Estimated by a model fitted to DFT

We ran surrogate r2SCAN+rVV10 on In(101) on MgO(001) (rock salt structure) (remark: this method failed a lab check: a work of adhesion's change between two substrates) and found that its ideal work of separation is 0.4 J/m2.
When the HoHg (110)/Fe (110) interface is calculated with surrogate r2SCAN+rVV10, the ideal work of separation is 3 J/m2.
When the Co2MnSn (110)/Ni3Si (110) interface is calculated with surrogate r2SCAN+rVV10, the ideal work of separation is 4.21 J/m2.
We ran surrogate r2SCAN+rVV10 on P4/mmm FePt(001) on P-42m AgIn5Se8(001) (remark: this method failed a lab check: work of separation) and found that its ideal work of separation is 2.15 J/m2.
We ran surrogate r2SCAN+rVV10 on the ZrPtGe (001)/Mo2GaC (10-10) interface and found that its ideal work of separation is 2.22 J/m2.
We ran surrogate r2SCAN+rVV10 on the ThN (100)/FeCo (110) interface and found that its ideal work of separation is 2.7 J/m2.
We ran surrogate r2SCAN+rVV10 on the MnPt (101)/TiO2 (101) [P4_2/mnm] interface (remark: this method failed a lab check: work of separation) and found that its ideal work of separation is 1.78 J/m2.
We ran surrogate r2SCAN+rVV10 on the K3OI (100)/InAs (100) interface and found that its ideal work of separation is 1.14 J/m2.
When P63/mmc Nb2GaC(0001) on I41/a CaMoO4(001) is calculated with surrogate r2SCAN+rVV10 (remark: this method failed a lab check: work of separation), the ideal work of separation is 2.66 J/m2.
We ran surrogate r2SCAN+rVV10 on the FeNi3 (100)/Tl (0001) interface and found that its ideal work of separation is 2.29 J/m2.
When Zr (0001) on a TiO2 (110) (brookite type) substrate is calculated with surrogate r2SCAN+rVV10 (remark: this method failed a lab check: a work of adhesion's change between two substrates), the ideal work of separation is 3.14 J/m2.
When the V3Si (100)/AuSn (10-11) interface is calculated with surrogate r2SCAN+rVV10, the ideal work of separation is 2.89 J/m2.
When Zr (0001) on a B-type pentoxide-structured Ta2O5 (111) substrate is calculated with surrogate r2SCAN+rVV10 (remark: this method failed a lab check: a work of adhesion's change between two substrates), the ideal work of separation is 2.64 J/m2.
We ran surrogate r2SCAN+rVV10 on the ZrTe (10-10)/HoNiSb (110) interface (remark: this method failed a lab check: work of separation) and found that its ideal work of separation is 1.01 J/m2.
When Ba(110) on Zr-ended SrZrO3(010) (orthorhombic perovskite structure) is calculated with surrogate r2SCAN+rVV10 (remark: this method failed a lab check: a work of adhesion's change between two substrates), the ideal work of separation is 1.31 J/m2.
When the ThTe (111)/Pd (111) interface is calculated with surrogate r2SCAN+rVV10, the ideal work of separation is 4.07 J/m2.
We ran surrogate r2SCAN+rVV10 on I4/m Nb5Se4(100) on P-3m1 CaZn2As2(0001) (remark: this method failed a lab check: work of separation) and found that its ideal work of separation is 0.39 J/m2.
When the As2Te3 (100)/AgAlS2 (110) interface is calculated with surrogate r2SCAN+rVV10, the ideal work of separation is 0.41 J/m2.
When P63/mmc K3P(10-10) on C2/c Ta2O5(100) is calculated with surrogate r2SCAN+rVV10, the ideal work of separation is 0.74 J/m2.
We ran surrogate r2SCAN+rVV10 on P63/mmc MoS2(0001) on P-3m1 Ag2BaS2(0001) and found that its ideal work of separation is 0.48 J/m2.
When C2/m Nb6C5(11-1) on P63/mmc MoS2(0001) is calculated with surrogate r2SCAN+rVV10 (remark: this method failed a lab check: work of separation), the ideal work of separation is 1.36 J/m2.
When the Cu (100)/Mg2Sn (110) interface is calculated with surrogate r2SCAN+rVV10 (remark: this method failed a lab check: work of separation), the ideal work of separation is 1.95 J/m2.
When the YGe3 (001)/Rb2HgO2 (001) interface is calculated with surrogate r2SCAN+rVV10 (remark: this method failed a lab check: work of separation), the ideal work of separation is 0.32 J/m2.
We ran surrogate r2SCAN+rVV10 on P6222 TaGe2(10-11) on Fm-3m RbI(100) (remark: this method failed a lab check: work of separation) and found that its ideal work of separation is 0.34 J/m2.
When Cmcm Ta3N5(001) on Pbca ZnAs(001) is calculated with surrogate r2SCAN+rVV10, the ideal work of separation is 1.33 J/m2.
When P-3m1 MgI2(0001) on Fm-3m Cs2SnCl6(111) is calculated with surrogate r2SCAN+rVV10, the ideal work of separation is 0.2 J/m2.
When Ce (111) on a ZrO2 (210) (polar orthorhombic hafnia type) substrate is calculated with surrogate r2SCAN+rVV10 (remark: this method failed a lab check: a work of adhesion's change between two substrates), the ideal work of separation is 1.82 J/m2.
We ran surrogate r2SCAN+rVV10 on the Rb2Se (110)/BiInO3 (100) interface and found that its ideal work of separation is 0.86 J/m2.
When the LaNi2 (100)/Ca4P2O (001) interface is calculated with surrogate r2SCAN+rVV10 (remark: this method failed a lab check: work of separation), the ideal work of separation is 1.48 J/m2.
When the SrPd2 (111)/Er (0001) interface is calculated with surrogate r2SCAN+rVV10, the ideal work of separation is 2.49 J/m2.
We ran surrogate r2SCAN+rVV10 on P63/mmc Hf3Al3C5(0001) on Pm-3m NiAl(111) and found that its ideal work of separation is 3.28 J/m2.
When the HfTe3 (001)/Hf3AlN (021) interface is calculated with surrogate r2SCAN+rVV10, the ideal work of separation is 1.8 J/m2.